Output of a DFT surrogate for known or invented materials (not first-principles results)

Ru-Co compound RuCo5 (P-62m, hexagonal) by ML-r2SCAN → interband contribution to ε_2 at 1 eV 47.6
zinc beryllium sulfide (ZnBeS2) (Cm, monoclinic) by ML-r2SCAN → maximum shear piezoelectric coefficient d 1.27 pC/N
Mg6Al14Hg6Te9Se23 (P1, triclinic) by ML-r2SCAN+rVV10 and r2SCAN → α_e 0.72
Y2Ta3VO12 (Pc) by ML-r2SCAN+U shifted to the HSE06 gap → ideal solar cell efficiency for a 0.5 μm thick absorber with direct absorption only 2.2 %
Ca-Cu-In compound Ca2CuIn (P21/m, monoclinic) by ML-r2SCAN → elastic tensor component C13 26 GPa
LuCO3 (P2/c, monoclinic) by ML-r2SCAN+U → elastic tensor component C12 85 GPa
Au-Cr-Ir compound Au2CrIr (P63/mmc, hexagonal) by ML-r2SCAN → D(E_F) 0.459 per eV per atom
cesium americium protactinium fluoride (Cs9AmPa2F24) (P-4m2, tetragonal) by ML-r2SCAN → predicted E_g^dir 0.83 eV